Estimated by a model fitted to DFT

P-3m1 Pr2O2S(01-11) grown on R-3m TlBiS2(01-12); ML-estimated r2SCAN+rVV10; work of interfacial separation: 0.7 J/m²
C2/m Ni3Sn4(100) grown on P4/nmm ThOSe(001); ML-estimated r2SCAN+rVV10 (remark: this method failed a lab check: work of separation); work of interfacial separation: 1.3 J/m²
P-3m1 CaMg2As2(10-11) grown on R-3m KErTe2(10-11); ML-estimated r2SCAN+rVV10; work of interfacial separation: 0.5 J/m²
P6_3/mmc Mg(0001) grown on R-3m Bi2Te3(0001); ML-estimated r2SCAN+rVV10 (remark: this method failed a lab check: work of separation); work of interfacial separation: 0.6 J/m²
Pnma Mg2SiO4(101) grown on P6_3/mmc CuScO2(11-20); ML-estimated r2SCAN+rVV10; work of interfacial separation: 2.1 J/m²
C2/c Ta6S(100) grown on Fm-3m Ag(110); ML-estimated r2SCAN+rVV10; work of interfacial separation: 2.5 J/m²
interface between La(001) and Al-terminated Ti3AlC2(0001); ML-estimated r2SCAN+rVV10 (remark: this method has passed no lab check, and failed one on pairs that react); work of separation (WoS): 2.2 J/m²
P6_3/mmc SrAgP(0001) grown on C2/c CaGa4O7(20-1); ML-estimated r2SCAN+rVV10; work of interfacial separation: 2.2 J/m²
P4/nmm Ta2Se(001) grown on P4/nmm TaMoN(001); ML-estimated r2SCAN+rVV10; work of interfacial separation: 0.9 J/m²
interface between Sc(0001) and BaF2(111); ML-estimated r2SCAN+rVV10 (remark: this method failed a lab check: a work of adhesion's change between two substrates); work of separation (WoS): 0.9 J/m²
I4/mmm TiAl3(001) grown on Pnma Ni2Ge(001); ML-estimated r2SCAN+rVV10; work of interfacial separation: 4.3 J/m²
I4/mmm La2BiO2(101) grown on Fm-3m ZrO2(111); ML-estimated r2SCAN+rVV10 (remark: this method failed a lab check: work of separation); work of interfacial separation: 1.1 J/m²
P-6m2 NbN(10-11) grown on P6_3/mmc PtSn(10-11); ML-estimated r2SCAN+rVV10; work of interfacial separation: 3.1 J/m²
I4/mmm Sr4As2O(101) grown on P-3m1 CaMg2Sb2(10-11); ML-estimated r2SCAN+rVV10; work of interfacial separation: 1.2 J/m²
I-42d MgGeP2(110) grown on I-42d AgGaSe2(110); ML-estimated r2SCAN+rVV10; work of interfacial separation: 1.3 J/m²
Pnma ZrGe(001) on P-3m1 PtTe2(0001); ML-estimated r2SCAN+rVV10; work of interfacial separation: 1.3 J/m²
Pm-3m ScAl3(110) on P-43m Cu3TaSe4(110); ML-estimated r2SCAN+rVV10 (remark: this method failed a lab check: work of separation); work of interfacial separation: 1.6 J/m²
P6_3/mmc Zr(10-10) grown on Pnma YAlO3(100); ML-estimated r2SCAN+rVV10 (remark: this method failed a lab check: work of separation); work of interfacial separation: 2.3 J/m²
P4/nmm PaAs2(001) on Pm-3m VIr3(110); ML-estimated r2SCAN+rVV10; work of interfacial separation: 3.5 J/m²
Pm-3m SrZrO3(100) grown on P6_3/mmc MoTe2(0001); ML-estimated r2SCAN+rVV10; work of interfacial separation: 0.5 J/m²
Pm-3m TmTl(110) grown on Fm-3m PbTe(110); ML-estimated r2SCAN+rVV10 (remark: this method failed a lab check: work of separation); work of interfacial separation: 1.2 J/m²
P6_3/mmc Co(0001) grown on Fm-3m CaS(100); ML-estimated r2SCAN+rVV10 (remark: this method failed a lab check: work of separation); work of interfacial separation: 1 J/m²
C2/m Hf2Te(001) grown on Pnma LaRhO3(100); ML-estimated r2SCAN+rVV10 (remark: this method failed a lab check: work of separation); work of interfacial separation: 2.2 J/m²
interface between Ni(001) and BeAl2O4(101); ML-estimated r2SCAN+rVV10 (remark: this method failed a lab check: a work of adhesion's change between two substrates); work of separation (WoS): 1.6 J/m²
F-43m AgI(110) grown on I-42d CuAlSe2(110); ML-estimated r2SCAN+rVV10; work of interfacial separation: 0.4 J/m²
Im-3m Mo(100) grown on Pnnm RuAs2(001); ML-estimated r2SCAN+rVV10 (remark: this method failed a lab check: work of separation); work of interfacial separation: 3.8 J/m²
interface between CuAu(101) and HfN(110); ML-estimated r2SCAN+rVV10 (remark: this method has passed no lab check, and failed one on pairs that react); work of separation (WoS): 3 J/m²
Fd-3m TiW(110) [bcc (110)] grown on P6_3/mmc Ti2AlC(0001); ML-estimated r2SCAN+rVV10; work of interfacial separation: 4.5 J/m²
interface between Ir(001) and Mo2C(111); ML-estimated r2SCAN+rVV10 (remark: this method has passed no lab check, and failed one on pairs that react); work of separation (WoS): 4.6 J/m²
Pm-3m SrHg(110) grown on Pm-3m SrZrO3(110); ML-estimated r2SCAN+rVV10 (remark: this method failed a lab check: work of separation); work of interfacial separation: 1.3 J/m²
4H SiC(0001)B grown on Cmcm KCuO2(110); ML-estimated r2SCAN+rVV10; work of interfacial separation: 1.7 J/m²
P-3m1 NiTe2(0001) grown on I4/mmm In(110); ML-estimated r2SCAN+rVV10; work of interfacial separation: 0.7 J/m²